Predictions of a model fitted to DFT for materials that may not exist (not calculations).

La6Ag2N (P21/c), neutral La vacancy, La-rich by ML-PBEsol -> formation energy 1.64 eV
NiSn4 (#68), (101) facet by an ML model of the study of adsorption in HSE06+D4 (starting from r2SCAN's structures) -> adsorption energy of CO by HSE06+D4 -1.12 eV
O7Rb4V2 (#164), Mo substitutional on vanadium, at the allowed chemical potentials that minimize its formation energy by ML-r2SCAN with HSE06 band edges (remark: further charges may be stable) -> formation energy with Fermi level in mid gap -0.84 eV
LaLiSSrTe2 (#63) by ML-r2SCAN+rVV10 -> bulk modulus 41.6 GPa
AgCdCuSe4Sn (#82) by ML-r2SCAN+rVV10 (remark: without LO-TO splitting) -> highest zone-center phonon 224 cm-1
Sc3InN(100)/LaTe(100), coincidence cell 2 by ML-r2SCAN+rVV10 (remark: this method failed a lab check) -> work of separation 1.28 J/m²
Ba4S2Si (#122) by ML-r2SCAN -> electronic permittivity by r2SCAN 9.2
NaCl(100) deposited on La2Sn2O7(100) by ML-r2SCAN+rVV10 with HSE06 band edges -> valence offset (film less substrate) -1.01 eV